Hf5Nb6As5S8 (space group C2/c) by ML-DFT (PBEsol) → shear modulus G 60 GPa
CeRu3Ge2 (210) surface (space group Pnma) by ML-r2SCAN meta-GGA → surface energy per unit area 1.63 J m-2
Ag0.5Na0.5TaO3/LaScO3, strained to KTaO3 (001) by an ML model of a dielectric-dependent hybrid + spin-orbit coupling (remark: this method failed a lab check) → VBM of the first layer relative to the second layer 0.39 eV
Ga0.8125Al0.1875As/Ga0.5Al0.5As, strained to Ge (001) by ML-HSE06 + spin-orbit coupling (remark: this method failed a lab check) → VBM of the first layer relative to the second layer 0.18 eV